Estimates, from a fitted model

# ML-estimated formation enthalpy [eV/atom]; ML-estimated hardness H [GPa]; ML-estimated thermal conductivity [W/(m K)]; ML-estimated T_m [K]
As3O: -0.46 3.01 3.5 808
LaCu11: -0.08 4.91 59 1272
Ta2NiTe6: -0.37 1.99 2.4 1383
Fe17Pt2: -0.06 3.58 38 1710
AgLuF4: -3.2 2.16 1.5 1145
NbAl1.85Cu0.15 (P6_3/mmc): -0.43 8.3 13 1791
MgMo6O13: -2.1 12.0 6.1 1689
ZrCu16Ge3Te16: -0.24 2.53 1.1 1043
ZrCo3: -0.29 5.4 24 1611
GdAl (Pm-3m): -0.47 2.82 12 1548
Ba3MgIrO6: -2.5 7.8 1.9 1754
Gd2Cu2O5 (Pna21): -2.5 6.7 2.8 1905
Mo2Se3: -0.63 3.86 3.3 1378
Ge2Mo3S10: -0.69 3.41 11 1271
Bi25FeS39: -0.32 1.24 0.8 1008
RbCoO2: -1.5 3.95 5.2 1419
V2Ir: -0.38 7.1 15 2077
KO8Sb3: -1.7 5.6 6.1 1597
Yb2NiCSO5: -2.4 6.9 3.5 1561
CoAu (P4/mmm): 0.10 2.14 48 1410
Si3P5: -0.24 9.4 20 1248
Ga1.48Fe0.52O3: -2.1 11.6 7.9 1737
AgCoS2: -0.39 2.67 3.5 1255
Cu5Si: -0.07 6.0 66 1185